Machine-learned estimates follow: all values approximate what the named method would give, and none is a calculation or measurement. Some random noise has been added.

Using ML-predicted r2SCAN+rVV10, we find that the impurity-modified work of separation for an interface holding O impurities at 3.1e14 cm⁻² between Ta (110) and AlN (112̄0) (remark: this method failed its lab check) is 2.32 J/m^2.
[ML-predicted r2SCAN meta-GGA] The relaxed work of separation (cost per unit area of detaching the film, with the impurity on the more favourable face) for a layer of Au (111) on a substrate of Ni₂Si (210) with a sheet density of 8.9e14 F atoms per cm² sandwiched between them (remark: not checked against measurements) is 0.32 J/m^2.
In the ML-predicted r2SCAN meta-GGA description of Ru (0001) deposited over 9.1 O atoms per square nanometre on BaSO₄ (100) (remark: not checked against measurements), the work of separation (relaxed separated slabs minus the joined interface, per unit area, with the impurity on its preferred side) is 0.1 J/m^2.
For Ni (111) in contact with N-ended Ta₂N (1̄21̄1) across an interface containing 12.7 atoms of S per square nanometre (remark: not checked against measurements), the work of separation (relaxed separated slabs minus the joined interface, per unit area, with the impurity on its preferred side) at the ML-predicted r2SCAN meta-GGA level of theory is 2.1 J/m^2.
